# Learned estimates of DFT results for materials that may not exist

We ran ML-r²SCAN on the amorphous SiO2/HfO2 interface with 10.9×10¹⁴ molybdenum atoms per cm² added as an oxide layer (remark: a learned potential made the glass; this method failed a lab check; the HfO2 is largely crystalline) and found that its Vth change is -0.245 V.
We ran ML-r²SCAN+rVV10 with HSE06 band edges on TiAl(110)/ZnSiO3(100) (remark: this method failed a lab check) and found that its Ec − EF at the interface is 1.19 eV.
When a (10-10)-oriented Ba3SrNb2O9 surface (#194) is calculated with ML-r²SCAN, the ionization energy is 3.97 eV.
We ran ML-r²SCAN on melt-quenched amorphous W87Na13 (remark: a learned potential made the glass) and found that its material density is 15.19 g/cm3.
When a neutral vacant Rb site (Va_Rb) in Rb5As3 (#193) (Rb-rich) is calculated with ML-r²SCAN+rVV10, the formation energy E_f is 1.20 eV.
When the Ga0.5625In0.4375As/In0.75Ga0.25As0.875P0.125 heterojunction, strained to GaAs (001) is calculated with ML-HSE06 with spin–orbit coupling (remark: this method failed a lab check), the conduction band lineup (In0.75Ga0.25As0.875P0.125 measured from In0.4375Ga0.5625As) is -0.13 eV.
We ran ML-r²SCAN on a (100)-oriented YSbS3 surface (#14) and found that its surface energy γ is 0.25 J m-2.
We ran ML-HSE06 on a learned potential's paths on migration of the Ca interstitial in calcium zirconium trioxide (#161) (ion charge: 2, path: the easiest) and found that its activation barrier for hopping is 1.41 eV.
When Ag3PS4(110) covered by Gd3NbO7(010) is calculated with ML-r²SCAN+rVV10 (remark: this method failed a lab check), the work of separation (WoS) is 0.78 J m-2.
We ran ML-r²SCAN+rVV10 on amorphous Sb83Pb17 oxide (remark: a learned potential made the glass) and found that its material density is 6.22 g/cm3.
We ran ML-r²SCAN on Zr4Ti4Ga3Fe4C9 (#63) and found that its predicted bandgap energy is 0.00 eV.
We ran ML-HSE06 on a vacant Si site (Va_Si) in magnesium fluosilicate (#201) (remark: further charges may be stable) and found that its (-/0) acceptor level above the valence band is 3.78 eV.
We ran ML-RPBE on a (10-1)-oriented Zn2WO5 surface (#14) and found that its energy of hydrogen adsorption with the revised Perdew–Burke–Ernzerhof (RPBE) functional is 0.39 eV.
We ran ML-r²SCAN on amorphous Si35Ta34La31 oxide (remark: a learned potential made the glass) and found that its ΔE_form is -3.21 eV/atom.
When a Zr2Si/AlGaAs2(110) stack is calculated with ML-r²SCAN, the interface energy is 0.56 J m-2.
We ran ML-r²SCAN on Zr3AlC2 (#194) and found that its electron-phonon resistivity at 300 K is 27.3 μΩ-cm.
When glassy W77H20N3 (1.881 g/cc) is calculated with ML-r²SCAN+rVV10 (remark: a learned potential made the glass), the per-atom formation energy is 0.40 eV/atom.
We ran ML-r²SCAN+rVV10 on Y6ScP2Se3 (#12) and found that its predicted bandgap energy is 0.00 eV.
When monolayer HfS2 on Nb(110) is calculated with ML-r²SCAN+rVV10, the unrelaxed work of adhesion is 2.47 J m-2.
We ran ML-r²SCAN with hybrid band edges on 1L-MoS2 covered by a-P0.8La0.2O2.3 (remark: a learned potential made the glass; this method failed a lab check) and found that its ΔEc (P0.8La0.2O2.3 relative to MoS2) is 3.38 eV.
We ran ML-r²SCAN on a (041)-oriented SrSbO2Br surface (#63) and found that its surface energy γ is 0.49 J m-2.
When Tl(0001) on La-ended La2SiO5(010) (X1 oxyorthosilicate structure) is calculated with ML-r²SCAN+rVV10 with HSE06 band edges, the Ec − EF at the interface is 2.23 eV.
When LaTi on a-Al2O3, with 4.5 interfacial O atoms per nm² is calculated with ML-r²SCAN (remark: a learned potential made the glass; this method failed a lab check), the effective work function is 3.14 eV.
When LiNiNbO4 (#167) is calculated with ML-r²SCAN+U (remark: without LO-TO splitting), the top zone-centre optical mode is 829 1/cm.
When Lu12Ta3MoO28 (P1) is calculated with ML-r²SCAN, the rigidity modulus is 83 GPa.
We ran ML-r²SCAN on the (11-20) surface of MgZnSe2 (R3m) and found that its DFT-r2SCAN adsorption energy of atomic carbon is 4.60 eV.
We ran ML-r²SCAN on the (010) surface of RbTaB2O6 (Pmn21) and found that its ionization energy is 6.25 eV.
We ran an ML model of the study of a defect (r²SCAN, against HSE06's band edges) on interstitial Mg (Mg_i) in Nb3N5 (#63) (remark: further charges may be stable) and found that its defect formation energy E_f (EF at midgap, most favorable chemical potentials) is -0.48 eV.
When Mo on In's site in InAl2As3 (Cc) (in the growth that favours it most) is calculated with ML-r²SCAN+rVV10 with HSE06 band edges (remark: further charges may be stable), the defect formation energy at mid-gap is 2.30 eV.
When K3NaVCl6 (R-3c) is calculated with ML-r²SCAN+U+rVV10, the electron effective mass m* is 14.3 m₀.
We ran ML-r²SCAN on a Ti2Ga3/BP(001) stack and found that its interface energy is 1.25 J m-2.
We ran ML-r²SCAN on Y6AsNb2S14 (P1) and found that its valence-band hole effective mass is 6.5 m₀.